Approximate values from a learned model for possibly hypothetical materials (not first-principles results)

ML-r2SCAN and r2SCAN+rVV10 predicts that monoclinic Re$_6$H$_3$BaN$_2$O$_4$ (Cc, monoclinic) has a low-frequency dielectric constant of 14.9. ML-r2SCAN+U and HSE06 predicts that rhombohedral Ti$_2$NiMgO$_6$ (R3, rhombohedral) has a low-frequency dielectric constant of 17.6. ML-r2SCAN+U, with HSE06's ε∞ predicts that cubic Co$_2$Mn$_7$H$_2$O$_{14}$ (I2$_1$3, cubic) has a low-frequency dielectric constant of 11.2. ML-r2SCAN gives monoclinic VBiO$_4$ (P2$_1$/m, monoclinic) a low-frequency dielectric constant of 37.2. ML-HSE06 predicts that Ca2BiNbO6 (R3) has a low-frequency dielectric constant of 28.8. ML-r2SCAN gives orthorhombic InRbO$_2$ (Pbca, orthorhombic) a low-frequency dielectric constant of 10.2. ML-r2SCAN and HSE06 gives Hf$_2$Tb$_2$O$_7$ pyrochlore a low-frequency dielectric constant of 34.1. ML-r2SCAN and HSE06 gives trigonal IrCr$_4$Na$_2$Rb$_9$O$_{21}$ (P$\bar{3}$m1, trigonal) a low-frequency dielectric constant of 7.3.